About these data: all values are estimated by a machine-learned model of the named method and are neither calculated nor measured. Some random noise has been added.

What does surrogate r2SCAN+rVV10 give for the separation energy per unit area (after relaxation, impurity kept on the side that minimizes the energy) of a film of Ir(111) on HfO2(101) (tetragonal zirconia structure) with F at a dose of 1.1e15 cm^-2 at the interface (remark: this method failed a lab check: a work of adhesion's change between two substrates)? about 2.1 J/m2.
The film-substrate work of separation (including relaxation, with the impurity remaining on the surface where it is more stable) obtained with surrogate r2SCAN+rVV10 for a layer of CuAu(101) on a substrate of Si-ended X1 oxyorthosilicate-type La2SiO5(010) with 4.8 atoms/nm² of Cl sandwiched between them (remark: this method failed a lab check: a work of adhesion's change between two substrates) is 0.62 J/m².
Modelling an interface holding 1.36 ML of H between In(101) and Hf-ended orthorhombic perovskite-type SrHfO3(101) (remark: not checked against measurements) with surrogate r2SCAN, one finds that the interfacial work of separation (both surfaces relaxed, impurity retained by the one that binds it more strongly) is about 0.0 J/m2.
If surrogate r2SCAN+rVV10 is used for the Ir(111)/rock salt-type TiN(110) interface after the addition of F at 7.9 atoms per nm² (remark: this method has passed no lab check, and failed one on pairs that react), the resulting relaxed adhesion energy (work per area to split the interface, minimized over which surface keeps the impurity) is 0.4 J/m².
Next is Al(111)/ZrSi(210) (FeB structure) with S at a coverage of 1/3 ML between film and substrate (remark: this method has passed no lab check, and failed one on pairs that react), where surrogate r2SCAN+rVV10 puts the relaxed work of separation (impurity left on the energetically preferred surface) at 1.44 J/m2.
Modelling Ag(001) on W-ended tungsten carbide-type WC(0001) with N at an areal density of 6.8 nm^-2 where the two meet (remark: this method has passed no lab check, and failed one on pairs that react) with surrogate r2SCAN+rVV10, one finds that the relaxed separation work is about 1.9 J/m2.
At the surrogate r2SCAN+rVV10 level, the interfacial work of separation (both surfaces relaxed, impurity retained by the one that binds it more strongly) for Rh(111)/baddeleyite-type ZrO2(-111) with an amount of Al equivalent to 0.55 ML between film and substrate (remark: this method failed a lab check: a work of adhesion's change between two substrates) is 1.9 J/m2.
The entry for Ag(001) bonded to Al2O3(0001) (corundum structure) with 6.1 atoms/nm² of S in between (remark: this method failed a lab check: a work of adhesion's change between two substrates) records the surrogate r2SCAN+rVV10 work of separation (relaxed, with the impurity staying on whichever surface gives the lower energy) as 0.86 J/m².
For the Ag(111)/rock salt-type ZrN(001) stack with 7.6e14 C atoms per square centimetre between the layers (remark: not checked against measurements), the work of adhesion (energy per area to part the interface into relaxed surfaces, leaving the impurity where the energy is lower) expected from surrogate r2SCAN is 1.00 J/m².
The surrogate r2SCAN+rVV10 prediction for the work of separation after relaxation of the Bi(0001)/β-gallia-type Ga2O3(100) boundary decorated with N at 2.33 monolayer coverage (remark: this method failed a lab check: a work of adhesion's change between two substrates) is about 0.2 J/m2.
System: a layer of TiN(001) on a substrate of TiSi2(001) (C49 structure) with a sheet density of 1.2e15 Ti atoms per cm² sandwiched between them (remark: this method has passed no lab check, and failed one on pairs that react); functional: surrogate r2SCAN+rVV10; impurity-modified work of separation: 3.9 J/m2.
If you need the work of separation (relaxed separated slabs minus the joined interface, per unit area, with the impurity on its preferred side) for the Pt(111)-on-In2O3(11-20) (corundum structure) interface carrying an amount of H equivalent to 1/4 ML (remark: not checked against measurements), surrogate r2SCAN gives about 0.9 J/m2.
Surrogate r2SCAN puts the work of separation (relaxed separated slabs minus the joined interface, per unit area, with the impurity on its preferred side) for the Ag(001)/WSi2(001) (molybdenum disilicide structure) junction incorporating N at a dose of 2.2e14 cm^-2 (remark: not checked against measurements) at 1.62 J/m2.
Method: surrogate r2SCAN+rVV10; property: interfacial work of separation (both surfaces relaxed, impurity retained by the one that binds it more strongly); structure: Tl(0001) on Al-ended aluminium diboride-type AlB2(0001) with F at an areal density of 4.3 nm^-2 where the two meet (remark: this method has passed no lab check, and failed one on pairs that react); value: 0.8 J/m2.
Estimated interfacial work of separation for TiAl(101)/olivine-type BeAl2O4(101) with Zr at a coverage of 1/2 ML between film and substrate (remark: this method failed a lab check: a work of adhesion's change between two substrates) (surrogate r2SCAN+rVV10): 2.3 J/m2.
